Properties predicted by machine learning for possibly hypothetical materials

ML-DFT-r2SCAN predicts that Ti21AlCu4SiPt9 (P1) has a lowest plasmon of 15.2 eV. ML-DFT-r2SCAN gives tetragonal SrMnFeC2 (I-4m2, no. 119) a lowest plasma frequency of 1.65 eV. ML-r²SCAN with spin–orbit coupling gives HfSn2F8 (C2/m) a r2SCAN gap with the coupling of 4.40 eV. ML-r²SCAN+rVV10 predicts that tetragonal Cs2PdI2F4 (I4/mmm, no. 139) has a hole mass (in the ab plane) of 1.91 m_e. ML-HSE06 with spin–orbit coupling predicts that the HgZnS (56.25% Hg)/InAsP (31.25% P) heterojunction, coherently strained to (001)-oriented Al0.875Ga0.125As has a predicted second layer's gap of 0.67 eV. ML-r²SCAN+rVV10 gives rhombohedral GdEr3Fe8Ge8 (R-3m, no. 166) (remark: 4f moments left out) a net magnetic moment of 0.027 μB per atom. ML-r²SCAN shifted to the HSE06 gap predicts that monoclinic RbNaV2O6 (C2/c, no. 15) has a direct absorption at 589 nm of 0.0 per μm. ML-DFT-r2SCAN predicts that tetragonal ordered Hf0.5Ti0.5Zn3 (P4/mmm, no. 123) has a density of 8.39 g/cm³.